Surrogate-model predictions

Ir(111) on CoSi2(110) (fluorite structure); ML-r2SCAN+rVV10 (remark: this method has passed no lab check, and failed one on pairs that react); W_sep: 4.49 J/m2
P6322 Ni3N(0001) on Pm-3m TiTc(111); ML-r2SCAN+rVV10; W_sep: 5.18 J/m2
AgMg(110)/NiSi₂(110); ML-r2SCAN+rVV10 (remark: this method has passed no lab check, and failed one on pairs that react); W_sep: 1.97 J/m2
tetragonal BaHI(001)/cubic KBr(100); ML-r2SCAN+rVV10; W_sep: 0.24 J/m2
F-43m ScPtSb(100) on F-43m CdTe(100); ML-r2SCAN+rVV10; W_sep: 1.39 J/m2
Fm-3m LaMg3(110) on P63/mmc Be(10-10); ML-r2SCAN+rVV10; W_sep: 2.37 J/m2
Ni(001) on ReB2(11−20) (rhenium diboride structure); ML-r2SCAN+rVV10 (remark: this method has passed no lab check, and failed one on pairs that react); W_sep: 4.89 J/m2
tetragonal W₂B(001)/monoclinic CuAl(001); ML-r2SCAN+rVV10; W_sep: 4.57 J/m2
cubic Mo₃Ge(100)/tetragonal Hf₅Te₄(100); ML-r2SCAN+rVV10; W_sep: 2.12 J/m2
hexagonal TiSe(101̄0)/orthorhombic K₂S₃(010); ML-r2SCAN+rVV10 (remark: this method failed a lab check: work of separation); W_sep: 1.11 J/m2
P63/mcm Y5Ge3(0001) on P63/mmc CrSb(0001); ML-r2SCAN+rVV10; W_sep: 2.5 J/m2
Sr(001)/CaO(001); ML-r2SCAN+rVV10 (remark: this method failed a lab check: a work of adhesion's change between two substrates); W_sep: 0.35 J/m2